{"formula": "Ni1 Sb1 Sc1", "sg": "F-43m", "case": "tungsten dopant on an antimony site (WSb)", "xc": "ML-HSE", "remark": "further charges may be stable", "(+/0) defect level above the top of the valence band [eV]": 0.1}
{"formula": "Cs1 K1 S1 Si1 Te2", "sg": "P-1", "case": "samarium dopant on a potassium site (SmK)", "xc": "ML-r2SCAN+rVV10 with HSE06 band edges", "remark": "further charges may be stable; 4f levels left out", "(+/0) defect level above the top of the valence band [eV]": 1.8}
{"formula": "Ca2 Hf1 S4", "sg": "Pbam", "case": "lanthanum dopant on a hafnium site (LaHf)", "xc": "ML-HSE", "remark": "further charges may be stable", "(+/0) defect level above the top of the valence band [eV]": 0.1}
{"formula": "Li1 Se2 Y1", "sg": "P212121", "case": "bromine dopant on a selenium site (BrSe)", "xc": "ML-r2SCAN with HSE06 band edges", "remark": "further charges may be stable", "(+/0) defect level above the top of the valence band [eV]": 2.5}
{"formula": "HgIn4As4Se", "sg": "R3m", "case": "interstitial H", "xc": "ML-HSE", "remark": "further charges may be stable", "(+/0) defect level above the top of the valence band [eV]": 0.3}
{"formula": "Ca1 Cd1 O2", "sg": "Cm", "case": "hydrogen interstitial (H_i)", "xc": "ML-r2SCAN with HSE06 band edges", "remark": "further charges may be stable", "(+/0) defect level above the top of the valence band [eV]": 2.5}
{"formula": "CdZn3Se4", "sg": "P-4m2", "case": "interstitial Se", "xc": "ML-HSE", "remark": "further charges may be stable", "(+/0) defect level above the top of the valence band [eV]": 0.3}
{"formula": "Ag2 Cd1 O4", "sg": "I41/a", "case": "fluorine dopant on an oxygen site (FO)", "xc": "ML-HSE", "remark": "further charges may be stable", "(+/0) defect level above the top of the valence band [eV]": 1.5}
{"formula": "C1 Mg1 N2", "sg": "R-3m", "case": "vanadium dopant on a magnesium site", "xc": "ML-r2SCAN with HSE06 band edges", "remark": "further charges may be stable", "(+/0) defect level above the top of the valence band [eV]": 2.0}
{"formula": "Mo2 S1 Se3", "sg": "P3m1", "case": "fluorine dopant on a sulfur site (FS)", "xc": "ML-DD-RSH-CAM", "remark": "further charges may be stable", "(+/0) defect level above the top of the valence band [eV]": 0.5}
{"formula": "Mn1 Mo3 Nb8 O32", "sg": "P1", "case": "lanthanum dopant on a molybdenum site (LaMo)", "xc": "ML-HSE", "remark": "further charges may be stable", "(+/0) defect level above the top of the valence band [eV]": 0.8}
{"formula": "Ce1 Ge1 O5 Si1", "sg": "C2/c", "case": "bismuth dopant on a silicon site (BiSi)", "xc": "ML-HSE", "remark": "further charges may be stable", "(+/0) defect level above the top of the valence band [eV]": 1.1}
{"formula": "Ta2Pt3S8", "sg": "Pbam", "case": "Pt on Ta's site", "xc": "ML-HSE", "remark": "further charges may be stable", "(+/0) defect level above the top of the valence band [eV]": 0.5}
{"formula": "orthorhombic Sc2Mo3O12", "case": "chlorine dopant on an oxygen site (ClO)", "xc": "ML-HSE", "remark": "further charges may be stable", "(+/0) defect level above the top of the valence band [eV]": 3.9}
{"formula": "As4 Li1 Na3 Th2", "sg": "Ama2", "case": "arsenic antisite on the thorium site (AsTh)", "xc": "ML-r2SCAN+rVV10 with HSE06 band edges", "remark": "further charges may be stable", "(+/0) defect level above the top of the valence band [eV]": 0.5}
{"formula": "Ag1 Ni1 O3 Sb1", "sg": "P212121", "case": "silver antisite on the nickel site (AgNi)", "xc": "ML-HSE", "remark": "further charges may be stable", "(+/0) defect level above the top of the valence band [eV]": 0.4}
{"formula": "Ac1 C1 I1 N2", "sg": "P21/m", "case": "nitrogen antisite on the carbon site (NC)", "xc": "ML-r2SCAN with HSE06 band edges", "remark": "further charges may be stable", "(+/0) defect level above the top of the valence band [eV]": 1.7}
{"formula": "F3 Nb1 O1", "sg": "Cmcm", "case": "hafnium dopant on a niobium site (HfNb)", "xc": "ML-HSE", "remark": "further charges may be stable", "(+/0) defect level above the top of the valence band [eV]": 0.8}
{"formula": "B1 Ba1 F2 Ga1 O3", "sg": "P63/m", "case": "nitrogen dopant on an oxygen site (NO)", "xc": "ML-HSE", "remark": "further charges may be stable", "(+/0) defect level above the top of the valence band [eV]": 1.4}
{"formula": "As3 Ge2 P1 Zn2", "sg": "C2", "case": "antimony dopant on a germanium site (SbGe)", "xc": "ML-DD-RSH-CAM", "remark": "further charges may be stable", "(+/0) defect level above the top of the valence band [eV]": 1.3}
{"formula": "Be1 Cs1 S3 V1", "sg": "C2/m", "case": "sulfur interstitial (S_i)", "xc": "ML-r2SCAN with HSE06 band edges", "remark": "further charges may be stable", "(+/0) defect level above the top of the valence band [eV]": 0.4}
{"formula": "Hf1 N2 Sr1", "sg": "R-3m", "case": "sulfur dopant on a nitrogen site (SN)", "xc": "ML-HSE", "remark": "further charges may be stable", "(+/0) defect level above the top of the valence band [eV]": 1.2}
{"formula": "lapieite (CuNiSbS3)", "case": "magnesium dopant on a copper site (MgCu)", "xc": "ML-r2SCAN with HSE06 band edges", "remark": "further charges may be stable", "(+/0) defect level above the top of the valence band [eV]": 1.3}
{"formula": "Ba1 Cu1 Sc1 Se1 Te2", "sg": "Cmcm", "case": "scandium interstitial (Sc_i)", "xc": "ML-r2SCAN with HSE06 band edges", "remark": "further charges may be stable", "(+/0) defect level above the top of the valence band [eV]": 1.0}